# Machine-learning estimates for real and hypothetical materials (not first-principles results)

With ML-r²SCAN, we obtain for trigonal Mn2Rh3Sn [P-3m1] a predicted band gap E_g of 0.00 eV.
With ML-r²SCAN+rVV10, we obtain for monoclinic CsSrCdAs2P [Pm] a G of 21.4 GPa.
With ML-r²SCAN+rVV10, we obtain for MgInAl2AsSe4 [P1] (remark: without LO-TO splitting) a highest-frequency Γ mode without LO–TO splitting of 391 cm⁻¹.
With ML-DD-RSH-CAM, we obtain for N on O's site in SrMgB2O5 [P21/c] (remark: further charges may be stable) an E(0/+) - E_VBM of 2.26 eV.
Calculations on monoclinic SrOsF6 [C2/m] with ML-r²SCAN+rVV10 yield a m_h* of 17.0 m_e.
With ML-r²SCAN+U, we obtain for monoclinic SrCo4O8 [C2/m] (remark: without LO-TO splitting) a highest-frequency Γ mode without LO–TO splitting of 646 cm⁻¹.
Calculations on rhombohedral RbLuS2(10-14) covered by hexagonal NbN(10-11) with ML-r²SCAN+rVV10 with HSE06 band edges (remark: this method failed a lab check) yield an n-type barrier height of 0.44 eV.
With ML-r²SCAN+rVV10 with HSE06 band edges, we obtain for the 1L-PdS2/NiSi2(110) interface (remark: this method failed a lab check) an n-type barrier height of 0.68 eV.